Machine-learning estimates for possibly hypothetical materials:

Crystal  Space group  Theory  Remark  top zone-centre optical mode [1/cm]
A-site-ordered perovskite SrCu₃Sn₄O₁₂  -  ML-DFT (r2SCAN)  without LO-TO splitting  684
Ca₃NdB₃S₉O₁₂  Ima2  ML-DFT (r2SCAN)  without LO-TO splitting  1419
ordered Cd₀.₅Zn₀.₅S₀.₅Se₀.₅  R3m  ML-r2SCAN+rVV10  without LO-TO splitting  285
Sc₈NbFe₇SbAs₇  Immm  ML-DFT (r2SCAN)  without LO-TO splitting  308
CsErS₂  P6₃/mmc  ML-r2SCAN+rVV10  without LO-TO splitting  294
Cr5GaSe8  F-43m  ML-DFT (r2SCAN)  without LO-TO splitting  283
KFrTeO4  P31c  ML-DFT (r2SCAN)  without LO-TO splitting  819
IrAs₂  P2/c  ML-DFT (r2SCAN)  without LO-TO splitting  311
Cu₂MnGeS₄  I4̄2m  ML-DFT (r2SCAN)  without LO-TO splitting  368
Cs2HoF5  Pnma  ML-r2SCAN0  without LO-TO splitting  481
NaSr₄DyGa₄O₁₂  I4₁/amd  ML-DFT (r2SCAN)  without LO-TO splitting  769
LaFe₁₂B₆  R3̄m  ML-DFT (r2SCAN)  without LO-TO splitting  643
Sb2PdP2O7  C2/c  ML-DFT (r2SCAN)  without LO-TO splitting  1158
ZnCoTeO₆  P3̄1c  ML-r2SCANh  without LO-TO splitting  733
Ni(IO₃)₂  P2₁  ML-DFT (r2SCAN)  without LO-TO splitting  804
MgSe₂O₇  P2₁/c  ML-DFT (r2SCAN)  without LO-TO splitting  1008